1. Fm-3m RbF(100) on I-42d CuGaS2(110): ML-r2SCAN+rVV10 with HSE06 band edges valence offset (film less substrate) -2.8 eV
2. a-Ti₀.₄₈Al₀.₃₉Ta₀.₁₃O₁.₈₇: ML-DFT (r2SCAN) (remark: a learned potential made the glass) static dielectric constant 18
3. I in Au at 450 K: ML-DFT (r2SCAN) free energy of segregation to grain boundaries -0.7 eV
4. WSe₂ (tungsten selenide) (space group P6₃/mmc), selenium-site phosphorus: ML-r2SCAN+rVV10 with HSE06 band edges (remark: further charges may be stable) transition level above valence band (0/-1) 0.1 eV
5. single-layer WSSe (Se side down) on a Tl(10-10) electrode: ML-r2SCAN+rVV10 unrelaxed work of separation 0.4 J/m²
6. HgCu₂SiSeS₃ (space group Cm), copper antisite on the selenium site, growth conditions most conducive to defect formation: ML-r2SCAN+rVV10 with HSE06 band edges (remark: further charges may be stable) formation energy with Fermi level in mid gap 1.2 eV
7. hexagonal TaB₂(0001) on an orthorhombic Ba₂ZnAs₂(110) substrate: ML-r2SCAN+rVV10 with HSE06 band edges (remark: this method failed a lab check) electron barrier 0.7 eV
8. SiGe(001) covered by Mo₃Os: ML-r2SCAN with HSE06 band edges (remark: this method failed a lab check) electron barrier 0.7 eV
9. orthorhombic NiGe(101)/cubic GaAs(100) interface: ML-r2SCAN+rVV10 (remark: this method failed a lab check) work of separation 2.0 J/m²
10. H₃OCdCl₃ (space group Pnma), hydrogen antisite on the chlorine site: ML-hybrid DFT (HSE06) (remark: further charges may be stable) transition level above valence band (+1/0) 3.3 eV
11. Sc2OS (space group R3m), (0001) surface: ML-DFT (r2SCAN) surface energy 1.3 J/m²
12. a-Hf₀.₆Al₀.₃₂Ba₀.₀₈O₁.₇₆: ML-r2SCAN+rVV10 (remark: a learned potential made the glass) Young's modulus 133 GPa